Surrogate-model predictions

With ML-estimated r2SCAN+rVV10, we obtain for ZrTe(11-20) (P-6m2) on YGe$_3$(010) (Cmcm) a separation work of 1.8 J/m². Calculations on R-3m Y2C(0001) on C2/m TaSb2(20-1) with ML-estimated r2SCAN+rVV10 yield a separation work of 2.64 J/m².